Fm-3m ThP(100) on P63/mmc Mg(0001) was studied in ML-r2SCAN+rVV10 (remark: this method failed a lab check), where its work of interfacial separation equals 1.15 J/m^2.
Within ML-r2SCAN+rVV10, a film of cubic TbHg (110) on orthorhombic potassium niobate (010) (remark: this method failed a lab check) is found to have a work of interfacial separation of 2.12 J/m^2.
Within ML-r2SCAN+rVV10, a film of tetragonal copper dialuminide (110) on wurtzite-derived Zn2PN3 (100) (remark: this method failed a lab check) is found to have a work of interfacial separation of 1.88 J/m^2.
Within ML-r2SCAN+rVV10, a film of δ-Ni2Si (100) on tetragonal zinc silicon arsenide (100) (remark: this method failed a lab check) is found to have a work of interfacial separation of 2.19 J/m^2.
Within ML-r2SCAN+rVV10, a film of hexagonal niobium nitride (10-10) on orthorhombic magnesium dititanate (110) (remark: this method failed a lab check) is found to have a work of interfacial separation of 0.96 J/m^2.
Within ML-r2SCAN+rVV10, a film of bcc sodium (110) on cubic Mo3Ge (110), lattice match 2 (remark: this method failed a lab check) is found to have a work of interfacial separation of 1.49 J/m^2.
Within ML-r2SCAN+rVV10, a film of tetragonal yttrium phosphate (100) on tetragonal tin dioxide (110) (remark: this method failed a lab check) is found to have a work of interfacial separation of 1.24 J/m^2.
a film of cubic germanium (110) on cubic tin telluride (110) was studied in ML-r2SCAN+rVV10 (remark: this method failed a lab check), where its work of interfacial separation equals 1.00 J/m^2.